These calculated values have been blurred a little, so none is exact

formula & system & method & result \\
\hline
Hf0.5Zr0.5O2 in hafnia's polar orthorhombic form, with Hf and Zr in alternate (001) planes & F_O-Ti_Hf pair & approximate HSE06 & complex binding energy, F_O(+1) + Ti_Hf(-1) → F_O–Ti_Hf(0) 0.6 eV \\
wurtzite GaN & nearest-neighbour configuration of Al on the Ga sublattice and Mg substituting for Ga & approximate HSE06 & defect-pair binding energy for Al_Ga(0) + Mg_Ga(-1) → Al_Ga–Mg_Ga(-1) 0 eV \\